1. Y₂Si₂O₇(111) with a Fe(110) overlayer: ML-r2SCAN+rVV10 (remark: this method failed a lab check) separation work 1.3 J m-2
2. Sn-terminated Zr₂SnC(0001) with a Rh(001) overlayer: ML-r2SCAN+rVV10 (remark: this method failed a lab check) separation work 4.3 J m-2
3. Sc₂O₃(110) with a Mg(0001) overlayer: ML-r2SCAN+rVV10 (remark: this method failed a lab check) separation work 0.8 J m-2
4. V-terminated V₂AlC(0001) with a Re(0001) overlayer: ML-r2SCAN+rVV10 (remark: this method failed a lab check) separation work 5.8 J m-2
5. Ta₂O₅(111) with a Ni(111) overlayer: ML-r2SCAN+rVV10 (remark: this method failed a lab check) separation work 1.3 J m-2
6. Sr₂TiO₄(001) with an Al₃Sc(111) overlayer: ML-r2SCAN+rVV10 (remark: this method failed a lab check) separation work 1.1 J m-2
7. CaWO₄(001) with an Al₃Sc(111) overlayer: ML-r2SCAN+rVV10 (remark: this method failed a lab check) separation work 0.8 J m-2
8. Pd(111) on Y2Si2O7(110) (thortveitite structure): ML-r2SCAN+rVV10 (remark: this method failed a lab check) separation work 1.1 J m-2
9. Pt3Sn(111) on ZnAl2O4(001) (spinel structure): ML-r2SCAN+rVV10 (remark: this method failed a lab check) separation work 0.9 J m-2
10. LaInO₃(100) with a Zn(0001) overlayer: ML-r2SCAN+rVV10 (remark: this method failed a lab check) separation work 1.0 J m-2
11. Pd(001) on Ta2Si(101) (CuAl2 structure): ML-r2SCAN+rVV10 (remark: this method failed a lab check) separation work 5.0 J m-2
12. Na(110) on LiTaO3(11−20) (lithium niobate structure): ML-r2SCAN+rVV10 (remark: this method failed a lab check) separation work 0.8 J m-2
13. Y₂O₃(110) with an Au(111) overlayer: ML-r2SCAN+rVV10 (remark: this method failed a lab check) separation work 1.0 J m-2
14. C49-type TiSi₂(010) with a TiAl(101) overlayer: ML-r2SCAN+rVV10 (remark: this method failed a lab check) separation work 3.4 J m-2
15. quartz-type SiO₂(0001) with a Cd(0001) overlayer: ML-r2SCAN+rVV10 (remark: this method failed a lab check) separation work 0.3 J m-2
16. B-terminated ScB₂(112̄1) with a NiAl(110) overlayer: ML-r2SCAN+rVV10 (remark: this method failed a lab check) separation work 3.5 J m-2